Machine-learning estimates, not calculations

Formula, Method, Remark, Ideal work of separation [J/m2]
YB2(10-10)/LaCuOSe(101), ML-r²SCAN+rVV10, this method failed a lab check: work of separation, 2.3
ZrRh3(111)/Pt(111), ML-r²SCAN+rVV10, -, 5.1
TmTl(100)/ZnTe(100), ML-r²SCAN+rVV10, this method failed a lab check: work of separation, 2
Fe(110) on YB6(111) (calcium hexaboride type), ML-r²SCAN+rVV10, "this method has passed no lab check, and failed one on pairs that react", 3.2
LaSe(100)/hexagonal Co(10-11), ML-r²SCAN+rVV10, -, 2.2
ZrMo2(100)/tetragonal MoO2(001), ML-r²SCAN+rVV10, -, 3.9
SrPd5(0001)/NaCl(100), ML-r²SCAN+rVV10, this method failed a lab check: work of separation, 0.6
PtGe2(110)/ZrSiS(001), ML-r²SCAN+rVV10, -, 0.5
A15 W(110)/trigonal GeO2(10-11), ML-r²SCAN+rVV10, this method failed a lab check: work of separation, 3.1
ScRh3(111)/Li2Te(111), ML-r²SCAN+rVV10, this method failed a lab check: work of separation, 1.1
NiAl(110) on MgTiO3(0001) (ilmenite type), ML-r²SCAN+rVV10, this method failed a lab check: a work of adhesion's change between two substrates, 0.7
body-centered cubic W(110)/Ge4As2Te7(0001), ML-r²SCAN+rVV10, this method failed a lab check: work of separation, 2